Estimated by a model fitted to DFT

According to ML-r²SCAN+rVV10, a film of TiSb2(101) on Hf2Ge(112) has a W_sep of 2.54 J m-2.
At the ML-r²SCAN+rVV10 level, a film of NbB2(0001) on MgF2(101) (remark: this method failed a lab check: work of separation) shows a W_sep of 1.14 J m-2.